Estimates from a network trained on simulations for possibly hypothetical materials:

formula; space group; theory; ρ0λ product [×10⁻¹⁶ Ω m²]
Sr₂ScTi₅NiPt; P4mm; ML-r²SCAN; 27.5
AgFeGe; Pnma; ML-r²SCAN; 25.3
La₂Zn₁₅Ga₂; R3̄m; ML-r²SCAN; 22.7
Y₂FeCu₃; P6₃/mmc; ML-r²SCAN; 21.4
SrLa₅Mg₆; Immm; ML-r²SCAN; 25.9
Cu₈Au₂Sn; C2/m; ML-r²SCAN; 10.1
ErIr₁₂B₆; R3̄m; ML-r²SCAN; 16.2
La₆Sn₂CeSe₃; C2/m; ML-r2SCAN+rVV10; 41.4
BiAm₃O₃; C2/m; ML-r²SCAN; 39.1
TlRa5I5; C2/m; ML-r2SCAN+rVV10; 286
LaMgHf; C2/m; ML-r²SCAN; 20.1
SrMnAg₂Ga; Imm2; ML-r²SCAN; 19.8
Cu₂ZnAl₆; C2/m; ML-r²SCAN; 9.1
Rh₄Ni₂Sn; C2/m; ML-r²SCAN; 12.2
CaGeCu₄; P6/mmm; ML-r²SCAN; 12.3
Zr₄TiRh₃; P4/mmm; ML-r²SCAN; 14.0
HoRuGa₃; Pm3̄m; ML-r²SCAN; 21.4
BaNiCuSb2; I-4m2; ML-r²SCAN; 20.7
CeRuSn; C2/m; ML-r²SCAN; 43.0
La₂Mg₇Ti₄As₂Os₆; P3̄m1; ML-r²SCAN; 28.3
Cd₂Sb₆Al; R3; ML-r²SCAN; 36.6
Cr₅Co₆Cu; Immm; ML-r²SCAN; 16.1
Zn4Bi3; Pmma; ML-r²SCAN; 24.6
SrFeN₂; C2/c; ML-r²SCAN; 128
CrRh₂Fe; P4/mmm; ML-r²SCAN; 10.4
La3Mg5; Cmcm; ML-r²SCAN; 29.4
La₃Se₂; P3̄m1; ML-r2SCAN+rVV10; 29.3
Pd₄Au₂Ga; P1; ML-r²SCAN; 16.5
ZrSc3Ni12; I4/mmm; ML-r²SCAN; 17.1
Mn₅Ir; P6̄2m; ML-r²SCAN; 16.8
BiMgCrO₆; P4₂nm; ML-r2SCAN+U; 359
Ni₂Ge; P6̄2m; ML-r²SCAN; 15.2